Compound & Method & Remark & Electron barrier from the first layer into the second [eV] \\
\hline
In0.5Al0.1875Ga0.3125As/GaSb heterojunction (substrate: GaSb(001)) & ML-HSE06 + SOC & this method failed a lab check & 0.64 \\
GaAs/Al0.6875Ga0.3125As0.5625P0.4375 heterojunction (substrate: In0.375Al0.625As(001)) & ML-HSE06 + SOC & this method failed a lab check & 0.22 \\